# Approximate values from a learned model for materials that may not exist (not first-principles results)

Crystal  Space group  System  Method  Remark  Result
Li4EuGd2SiS2O6  P-1  -  ML-DFT-r2SCAN  -  shear modulus 48.0 GPa
NaTaO3/BaxPb1−xSnO3 (x = 0.5) heterostructure on BiSc0.25In0.75O3(001)  -  -  an ML model of a dielectric-dependent hybrid+SOC  this method failed a lab check  hole barrier from the first layer into the second -0.01 eV
amorphous Si64Mg26Al6La4 oxide  -  -  ML-DFT-HSE06  a learned potential made the glass  predicted gap with tail states 5.58 eV
GdBiF6  P31m  -  ML-DFT-r2SCAN  -  bulk modulus 76 GPa
La5Y2Fe8Co2Sn3  P-3m1  -  ML-DFT-HSE06  -  predicted band gap 0.00 eV
Na4BaBr6  Cmcm  -  ML-r²SCAN+rVV10  -  shear modulus 11.7 GPa
Ta6Nb8CrGaW16  P2/m  -  ML-DFT-r2SCAN  -  plasma frequency 4.74 eV
Zr9Ti3CoNi3 (11-20)  P3m1  -  ML-DFT-PBEsol  -  surface energy 1.91 J/m²
H8Au2C4SNF5  P2_1  -  ML-DFT-HSE06  -  electronic permittivity 2.86
Ba3Y2MoO9  Immm  substitutional hafnium on the yttrium site  ML-DFT-HSE06  further charges may be stable  transition level above valence band (+1/0) 2.69 eV
amorphous Al53Si38Sc9 oxide  -  -  ML-DFT-r2SCAN  a learned potential made the glass  predicted gap with tail states 4.35 eV
Ca0.5Pb0.5Zr0.5Hf0.5O3/NaNb0.75Sb0.25O3 on PbHfO3(001)  -  -  an ML model of a dielectric-dependent hybrid+SOC  this method failed a lab check  electron barrier from the first layer into the second -2.26 eV
CrMn2SnN  P4/mmm  -  ML-DFT-r2SCAN  -  predicted band gap 0.00 eV
Nd6Sb2Se3O3  C2  (310) surface  ML-DFT-r2SCAN  -  surface energy 0.72 J/m²
Bi5Ir3O12  P-62m  neutral Ir vacancy, Ir-rich  ML-DFT-r2SCAN  -  formation energy 0.06 eV
bcc W(110)/Sb(0001)  -  -  ML-r²SCAN+rVV10  this method failed a lab check  work of separation 2.01 J/m²